Neural-network predictions:

When a vacancy on the O sublattice (V(O)) in O4 Ru1 Tl4 (Ibam, No. 72) is calculated with ML-DD-RSH-CAM (remark: further charges may be stable), the acceptor ionization energy (0/1-) is 1.2 eV.
We ran ML-HSE06 on a Zr substitutional on Y (Zr(Y)) in La1 Te3 Y1 (Cmcm, No. 63) (remark: further charges may be stable) and found that its acceptor ionization energy (0/1-) is 0.8 eV.
We ran ML-r2SCAN with HSE06 band edges on a N substitutional on S (N(S)) in Ag1 In1 S2 (I-42d, No. 122) (remark: further charges may be stable) and found that its acceptor ionization energy (0/1-) is 0.7 eV.
When a N substitutional on Zn (N(Zn)) in Hg4 S3 Zn1 (Pmn21, No. 31) is calculated with ML-r2SCAN+rVV10 with HSE06 band edges (remark: further charges may be stable), the acceptor ionization energy (0/1-) is 0.7 eV.
We ran ML-HSE06 on an O substitutional on P (O(P)) in Hg1 P2 (Pna21, No. 33) (remark: further charges may be stable) and found that its acceptor ionization energy (0/1-) is 1.0 eV.
We ran ML-r2SCAN with HSE06 band edges on an Ac substitutional on Ba (Ac(Ba)) in Al2 B2 Ba1 O7 (R32, No. 155) (remark: further charges may be stable) and found that its acceptor ionization energy (0/1-) is 5.9 eV.
When a Cs substitutional on Ba (Cs(Ba)) in Ba1 C1 O3 (Pnma, No. 62) is calculated with ML-DD-RSH-CAM (remark: further charges may be stable), the acceptor ionization energy (0/1-) is 2.4 eV.
When an Al substitutional on Ti (Al(Ti)) in O8 Ti1 Y4 (C2/m, No. 12) is calculated with ML-HSE06 (remark: further charges may be stable), the acceptor ionization energy (0/1-) is 1.0 eV.
We ran ML-HSE06 on a N substitutional on S (N(S)) in Hf1 S2 (Fdd2, No. 43) (remark: further charges may be stable) and found that its acceptor ionization energy (0/1-) is 0.1 eV.
We ran ML-HSE06 on a Zr substitutional on Ho (Zr(Ho)) in Cs1 Ho1 K2 O8 P2 (P-3m1, No. 164) (remark: further charges may be stable; 4f levels left out) and found that its acceptor ionization energy (0/1-) is 6.5 eV.
We ran ML-HSE06 on a vacancy on the S sublattice (V(S)) in Ag1 Hg1 P1 S4 (Pc, No. 7) (remark: further charges may be stable) and found that its acceptor ionization energy (0/1-) is 1.9 eV.
When Li on Ca's site in CaCN2 (R-3m) is calculated with ML-r2SCAN with HSE06 band edges (remark: further charges may be stable), the acceptor ionization energy (0/1-) is 0.9 eV.
When a native Si interstitial (Si(i)) in Ga2 N3 Si1 (C2/m, No. 12) is calculated with ML-r2SCAN with HSE06 band edges (remark: further charges may be stable), the acceptor ionization energy (0/1-) is 2.9 eV.
We ran ML-r2SCAN with HSE06 band edges on a F substitutional on O (F(O)) in B2 O3 (Cmc21, No. 36) (remark: further charges may be stable) and found that its acceptor ionization energy (0/1-) is 6.5 eV.
When a N substitutional on O (N(O)) in C16H13ClO2 (P1, No. 1) is calculated with ML-HSE06 (remark: further charges may be stable), the acceptor ionization energy (0/1-) is 2.4 eV.
When a Cu substitutional on Mg (Cu(Mg)) in ordered Mg0.25Cd0.75Se (P-43m, No. 215) is calculated with ML-r2SCAN+rVV10 with HSE06 band edges (remark: further charges may be stable), the acceptor ionization energy (0/1-) is 1.2 eV.
When S vacancy in Sr6Pd5S15 (C2) is calculated with ML-r2SCAN with HSE06 band edges (remark: further charges may be stable), the acceptor ionization energy (0/1-) is 1.6 eV.
When Os on Ba's site in BaLaAuSeS2 (Cmcm) is calculated with ML-r2SCAN+rVV10 with HSE06 band edges (remark: further charges may be stable), the acceptor ionization energy (0/1-) is 1.3 eV.
We ran ML-r2SCAN with HSE06 band edges on interstitial Cu in ZnPdF6 (R-3) (remark: further charges may be stable) and found that its acceptor ionization energy (0/1-) is 3.8 eV.
When a Cu substitutional on F (Cu(F)) in ReO3-type ScF3 is calculated with ML-r2SCAN with HSE06 band edges (remark: further charges may be stable), the acceptor ionization energy (0/1-) is 7.1 eV.
When a N substitutional on O (N(O)) in Ba1 Ca2 Ge2 Mg1 O8 (P-3, No. 147) is calculated with ML-r2SCAN with HSE06 band edges (remark: further charges may be stable), the acceptor ionization energy (0/1-) is 2.5 eV.
We ran ML-r2SCAN with HSE06 band edges on a Mn substitutional on Sc (Mn(Sc)) in Ge3 N5 Sc1 (P63/m, No. 176) (remark: further charges may be stable) and found that its acceptor ionization energy (0/1-) is 2.1 eV.
We ran ML-HSE06 on N on O's site in Zr7TiO8Se8 (R3) (remark: further charges may be stable) and found that its acceptor ionization energy (0/1-) is 0.1 eV.
We ran ML-r2SCAN+rVV10 with HSE06 band edges on a vacancy on the S sublattice (V(S)) in In1 Li1 S1 Te1 (Cc, No. 9) (remark: further charges may be stable) and found that its acceptor ionization energy (0/1-) is 2.2 eV.